At the ML-r2SCAN+rVV10 level, non-crystalline ITZO (In:Sn:Zn = 67:27:6) (remark: a learned potential made the glass) shows a per-atom formation energy of -1.76 eV/atom.
According to ML-r2SCAN+rVV10, non-crystalline Ge-Hf-Si-O (cation ratio Ge:Hf:Si = 41:33:26) (remark: a learned potential made the glass) has a per-atom formation energy of -2.65 eV/atom.
At the ML-r2SCAN+rVV10 level, amorphous La70Zr30 oxynitride with 24% N (remark: a learned potential made the glass) shows a per-atom formation energy of -3.15 eV/atom.
At the ML-r2SCAN+rVV10 level, amorphous Ge60Ta22Y18 oxynitride with 18% N (remark: a learned potential made the glass) shows a per-atom formation energy of -2.14 eV/atom.
According to ML-r2SCAN+rVV10, amorphous Sb12W5Se83 (remark: a learned potential made the glass) has a per-atom formation energy of -0.04 eV/atom.
According to ML-r2SCAN+rVV10, amorphous Cu51P29N20 at 2.459 g/cm³ (remark: a learned potential made the glass) has a per-atom formation energy of 0.03 eV/atom.
At the ML-r2SCAN+rVV10 level, amorphous Hf57Y26Mg17 oxide (remark: a learned potential made the glass) shows a per-atom formation energy of -3.67 eV/atom.
According to ML-r2SCAN+rVV10, amorphous Zr94Cu6 oxide (remark: a learned potential made the glass) has a per-atom formation energy of -3.58 eV/atom.
At the ML-r2SCAN+rVV10 level, non-crystalline Ge-S-Se-Sr (28 at.% S, 21 at.% Se and 15 at.% Sr, balance Ge) (remark: a learned potential made the glass) shows a per-atom formation energy of -0.60 eV/atom.
According to ML-r2SCAN meta-GGA, a-Fe-Co-Ta-B (33 at.% Co, 11 at.% Ta and 9 at.% B, balance Fe) (remark: a learned potential made the glass) has a per-atom formation energy of 0.06 eV/atom.
At the ML-r2SCAN meta-GGA level, a-Ca-Zr-Fe (26 at.% Zr and 14 at.% Fe, balance Ca) (remark: a learned potential made the glass) shows a per-atom formation energy of 0.20 eV/atom.
According to ML-r2SCAN+rVV10, non-crystalline Ge-Te-Se-Sb (28 at.% Te, 27 at.% Se and 5 at.% Sb, balance Ge) (remark: a learned potential made the glass) has a per-atom formation energy of -0.04 eV/atom.
According to ML-r2SCAN meta-GGA, a-Fe-Ta-W (19 at.% Ta and 10 at.% W, balance Fe) (remark: a learned potential made the glass) has a per-atom formation energy of 0.19 eV/atom.
At the ML-r2SCAN meta-GGA level, a-Ni-Si-B (21 at.% Si and 18 at.% B, balance Ni) (remark: a learned potential made the glass) shows a per-atom formation energy of -0.29 eV/atom.
According to ML-r2SCAN+rVV10, amorphous B76Na24 oxide (remark: a learned potential made the glass) has a per-atom formation energy of -2.51 eV/atom.
According to ML-r2SCAN+rVV10, non-crystalline zinc tin phosphorus bismuth oxide (Zn₀.₇Sn₀.₁₈P₀.₀₇Bi₀.₀₅O₁.₃₁) (remark: a learned potential made the glass) has a per-atom formation energy of -1.72 eV/atom.
At the ML-r2SCAN+rVV10 level, non-crystalline scandium tantalum calcium oxide (Sc₀.₄₄Ta₀.₃₁Ca₀.₂₅O₁.₆₈₅) (remark: a learned potential made the glass) shows a per-atom formation energy of -3.45 eV/atom.
According to ML-r2SCAN+rVV10, amorphous Mg66In34 oxide (remark: a learned potential made the glass) has a per-atom formation energy of -2.39 eV/atom.
At the ML-r2SCAN+rVV10 level, amorphous Si81Al12Y7 oxynitride with 14% N (remark: a learned potential made the glass) shows a per-atom formation energy of -2.73 eV/atom.
According to ML-r2SCAN meta-GGA, a-Cu-Au-P (17 at.% Au and 5 at.% P, balance Cu) (remark: a learned potential made the glass) has a per-atom formation energy of 0.04 eV/atom.
At the ML-r2SCAN meta-GGA level, a-Ca-Mg-La (8 at.% Mg and 7 at.% La, balance Ca) (remark: a learned potential made the glass) shows a per-atom formation energy of 0.08 eV/atom.
At the ML-r2SCAN+rVV10 level, non-crystalline HfLuON (30.7 at.% Hf, 9.2 at.% Lu, 30.1 at.% O and 30.1 at.% N) (remark: a learned potential made the glass) shows a per-atom formation energy of -2.71 eV/atom.
At the ML-r2SCAN meta-GGA level, a-Cu-Zr-Ni (16 at.% Zr and 14 at.% Ni, balance Cu) (remark: a learned potential made the glass) shows a per-atom formation energy of -0.06 eV/atom.
According to ML-r2SCAN+rVV10, amorphous In15Ge3S38Te44 (remark: a learned potential made the glass) has a per-atom formation energy of -0.17 eV/atom.